Task: estimate the ML-r²SCAN result for HfGa2 on β-Ga2O3(-201).
Answer: interfacial energy -0.87 J/m²

Task: estimate the ML-r²SCAN result for Pd<sub>2</sub>Ge on an AlN (000-1) substrate.
Answer: interfacial energy 2.30 J/m²